A fitted model's guesses (not simulated directly).

* orthorhombic GeC6N4H8F6 (#65): ML-r2SCAN+SOC conduction spin splitting coefficient α 0.0000 eV Å
* Sr2FeNbO6 (R3): ML-r2SCAN+U shifted to the HSE06 gap refractive index at 589 nm (along c) 2.18
* ScSbS3 (R3m): ML-r2SCAN+rVV10 zero point energy 36.1 meV/atom
* hexagonal Hf8Zr7TaIr8 intermetallic (#189): ML-r2SCAN+rVV10 Young's modulus 144 GPa
* cubic Ag4Be3(PSe4)3Br (#218): ML-r²SCAN size of hydrostatic d 0.07 pC/N
* tetragonal Ga4ScSi3 (gallium scandium silicide) (#140): ML-r²SCAN net magnetic moment 0.000 μB per atom
* La2Pt6InB (R-3m): ML-r²SCAN absorption of a small sphere in water (700 to 1350 nm) 4.42 μm²/μm³
* rhombohedral NbNi3Ir3Rh intermetallic (#166): ML-r²SCAN elastic constant (C12) 201 GPa
* monoclinic KTiHg2F9 (potassium titanium mercury fluoride) (#11): ML-r2SCAN shifted to the HSE06 gap efficiency of an ideal solar cell 0.5 μm thick by direct absorption 0.0 %
* triclinic Na2P5O3(SSiN)2F9 (#2): ML-r2SCAN+rVV10 shifted to the HSE06 gap birefringence at long wavelengths 0.173
* YCu3S3 (P-31m): ML-r2SCAN+rVV10 and r2SCAN electron Frohlich coupling 0.84
* AgCuCdSiSe4 (I-4), Se vacancy, in the growth that favours it most: ML-r2SCAN+rVV10 with HSE06 band edges (remark: further charges may be stable) formation energy with Fermi level at valence band top (charge +2) 1.41 eV
* orthorhombic Y7Pd2Se2 (yttrium palladium selenide) (#44): ML-r²SCAN permittivity at 633 nm (ε2) 12.0
* monoclinic Zn2H5Cl (#5): ML-r2SCANh, of the electrons alone, at long wavelengths birefringence 0.106
* Ag2CdSiTeS3 (Cm): ML-r²SCAN cohesive energy 3.26 eV/atom
* tetragonal Ti5Ga2Ge (titanium gallium germanide) (#140): ML-r²SCAN states at Fermi level with spin-orbit coupling 0.67 per eV per atom
* monoclinic MgBe2CdTe2S2 (#7), at 300 K: ML-r²SCAN median speed (heat carriers) 2.24 km/s
* monoclinic Rb5OsO6 (rubidium osmium oxide) (#12): ML-r²SCAN distance to the next conduction band of its spin 0.07 eV
* orthorhombic Sr2PtSn3 intermetallic (#69): ML-r²SCAN interband ε2 (5 eV) 5.86
* cubic Ga7AlP8 (gallium aluminum phosphide) (#216), missing P atom: ML-r2SCAN+rVV10 with HSE06 band edges (remark: further charges may be stable) transition level below conduction band (0/-1) 0.84 eV
* trigonal RbCsZn2AsP (#156): ML-r2SCAN+rVV10 shifted to the HSE06 gap direct absorption at 589 nm 7.7 per μm
* Sc6AgIn3 (P-3c1): ML-r²SCAN lowest plasma frequency 1.53 eV
* Nb3Cu (Cmmm): ML-r²SCAN lowest plasma frequency 4.91 eV
* MgGe3As2Cl2 (R-3m): ML-r2SCAN+rVV10 density 4.21 g/cm³